Surrogate-model predictions

ferroelectric orthorhombic HfO2, Sn_Hf–Li_Hf | ML-predicted HSE06 | binding energy (positive if they attract) (Fermi level at the conduction band's bottom): -0.51 eV
Si-I, Mn_i–F_i | ML-HSE06 | binding energy (positive if they attract) (between neutral defects): 1.8 eV
ZrO2 (P42/nmc), Hf migration by the interstitial mechanism, tetragonal, charge +4 | ML-r2SCAN | migration barrier: 2.18 eV
4H-SiC, Fe_i–Al_Si | surrogate HSE06 | binding energy (positive if they attract) (between neutral defects): 2.74 eV
wurtzite GaN, Cr_i–As_N | ML-estimated HSE06 (remark: shallow levels aren't counted) | transition level above valence band (+1/0): 2.73 eV
alpha-Al2O3 (R-3c), C on O's site next to Sr on Al's site | estimated HSE06 (remark: shallow levels aren't counted) | transition level above valence band (+3/+2): 2.42 eV
bixbyite In2O3, P_O–Hf_In | estimated HSE06 | binding energy (positive if they attract) (Hf_In(+1) + P_O(-1) → Hf_In–P_O(0)): 0.28 eV